compound; symmetry; functional; remark; estimated E_gap with SO coupling [eV]
Ca6MgAg; I4/mmm; ML-r2SCAN; -; 0.00
NpHI6; C2/m; ML-HSE06; -; 0.74
ScTlO₂; P6₃/mmc; ML-r2SCANh; -; 1.82
CuFeSiGeS₂O₁₁; C2/m; ML-r2SCAN+U; -; 1.53
Ti₁₆Ta₄Sb₃Se₁₇; Cm; ML-r2SCAN; -; 0.00
PdIr₃Y₈Te₄; R-3m; ML-r2SCAN+rVV10; -; 0.00
Zn₂Sr₆Ba₁₃O₂₁; P-1; ML-HSE06; -; 3.65
In₂Li₂SiS₆; P3₂; ML-HSE06; -; 3.29
SnEr₃Te₂; R3m; ML-r2SCAN+rVV10; 4f levels left out; 0.00
Rb4Cd6Te3Se5; P1; ML-HSE06; -; 1.96
AlAuSb₂S₆; C2/c; ML-HSE06; -; 1.94
SrNb3(VO4)4; P21; ML-PBEsol; -; 0.02